Compound & Symmetry & Case & Method & Remark & Result \\
\hline
ScZr$_3$N & Pmn2$_1$, #31 & - & ML-r2SCAN meta-GGA & - & shear modulus G 54 GPa \\
Ta$_3$Te$_2$ & I4/mmm, #139 & (001) face & an ML model of the study of adsorption in HSE06+D4 (starting from r2SCAN's structures) & - & OH adsorption energy (HSE06+D4) 1.2 eV \\
CuClF & Pmmn, #59 & - & ML-r2SCAN+U+rVV10 & - & estimated band gap E$_g$ 1.8 eV \\
Pb2CrO3(PtO3) & R3 & - & ML-HSE06 hybrid DFT & without LO-TO splitting & highest phonon wavenumber at q = 0 (without LO–TO splitting) 695 cm^-1 \\
CuAu(110)/CaZn$_2$P$_2$(0001) interface & - & - & ML-r2SCAN+rVV10 with HSE06 band edges & this method failed a lab check & E$_c$ − E$_F$ at the interface 0.9 eV \\
double-layer OsSe$_2$ & - & - & ML-r2SCAN+rVV10 & this method failed a lab check & separation energy per unit area 0.44 J/m2 \\
ZrTa$_4$S$_8$ & P6$_3$mc, #186 & - & ML-HSE06 hybrid DFT & - & estimated band gap E$_g$ 0.0 eV \\
Ba$_3$Zn$_2$Bi$_2$As$_2$ & C2/m, #12 & - & ML-r2SCAN+rVV10 & - & shear modulus G 22 GPa \\
LiTaO$_3$(11$\bar{2}$0) covered by Ag(001) & - & - & ML-r2SCAN+rVV10 with HSE06 band edges & - & E$_c$ − E$_F$ at the interface 1.1 eV \\
Cu$_2$Ni$_3$Pd$_2$Pt$_2$AuS$_{12}$ & I4mm, #107 & - & ML-r2SCAN meta-GGA & - & formation energy per atom -0.4 eV per atom \\
Ba$_6$ZnP & R$\bar{3}$, #148 & - & ML-r2SCAN meta-GGA & - & bare plasma frequency ω$_{pl}$ 1.3 eV \\
Be$_{0.7}$Si$_{0.3}$O$_{1.3}$ deposited on GaN & - & - & ML-r2SCAN with hybrid band edges & a learned potential made the glass; this method failed a lab check & conduction band offset (insulator relative to the semiconductor) 3.6 eV \\
Ba$_2$MgIrF$_6$ & R$\bar{3}$m, #166 & (01$\bar{1}$2) face & ML-r2SCAN meta-GGA & - & ionization potential 3.0 eV \\
amorphous Ge$_{40}$S$_{32}$Te$_{28}$ & - & - & ML-r2SCAN meta-GGA & a learned potential made the glass & static dielectric constant 16 \\
Mg2VGaSb17 & P2 & - & ML-r2SCAN+rVV10 & - & formation energy per atom 0.0 eV per atom \\
WAu$_4$ & R$\bar{3}$m, #166 & (0001) face & ML-RPBE & - & E$_{ads}$(H) from RPBE 0.4 eV \\
amorphous SiO2/HfO2 with an oxide layer of 50% W and 50% Zr & - & - & ML-r2SCAN meta-GGA & a learned potential made the glass; this method failed a lab check; the HfO2 is largely crystalline & ΔV$_T$ -0.15 V \\
C24H20N2O12 & P-1 & - & ML-r2SCAN+rVV10 & - & effective mass of holes 10 m₀ \\
Li-terminated LiAlO$_2$(101) covered by Pb(111) & - & - & ML-r2SCAN+rVV10 & this method failed a lab check & interface separation energy 0.4 J/m2 \\
amorphous Ta51Pb27Ga22 oxide & - & - & ML-r2SCAN meta-GGA & a learned potential made the glass & static dielectric constant 18 \\
La$_6$NiGe$_2$S$_{14}$ & P3, #143 & (0001) face & ML-r2SCAN meta-GGA & - & E$_{ad}$ of F using r²SCAN -0.5 eV \\
stannite Ag$_2$CdSnSe$_4$ & - & vacant Cd site, in the growth that favours it most & ML-r2SCAN+rVV10 with HSE06 band edges & further charges may be stable & midgap formation energy 1.3 eV \\
Pm-3m VIr3(110) on Pnma Ca3SiO(100) & - & - & ML-r2SCAN+rVV10 & this method failed a lab check & work of separation per unit area 2.7 J/m2 \\
NpMnPO & P4/nmm, #129 & - & ML-r2SCAN meta-GGA & - & shear modulus G 54 GPa \\
Ag2SiSe2S & Cmc21 & Ag vacancy & ML-r2SCAN+rVV10 with HSE06 band edges & further charges may be stable & (-1/0) acceptor level above the valence band 0.1 eV \\
amorphous Te$_{55}$Sb$_{16}$Se$_{16}$Ge$_{13}$ & - & - & ML-r2SCAN with HSE06's shift & a learned potential made the glass; this method failed a lab check & estimated Tauc gap 0.7 eV \\
InSb(100) on SnO(001) & - & - & ML-r2SCAN+rVV10 with HSE06 band edges & - & valence band offset of the film with respect to the substrate 0.3 eV \\
zirconium & P6$_3$/mmc, #194 & Sr in dilute solid solution & ML-r2SCAN meta-GGA & - & ΔH$_{sol}$ (elemental solute reference) 1.9 eV \\
Sc6Mn3Si2Sn3C & P4/mmm & - & ML-r2SCAN meta-GGA & - & estimated band gap E$_g$ 0.0 eV \\
Au$_2$Mn$_2$GaTe$_5$ & C2, #5 & (001) face & ML-r2SCAN meta-GGA & - & surface formation energy 0.2 J/m2 \\
Mg$_2$MnO$_4$ & Pbam, #55 & neutral vacant Mn site, Mn-rich & ML-r2SCAN meta-GGA & - & ΔE$_f$ 10.8 eV \\
Rh$_3$Te$_2$ on a Ge(100) substrate & - & - & ML-r2SCAN meta-GGA & - & interfacial energy 0.2 J/m2 \\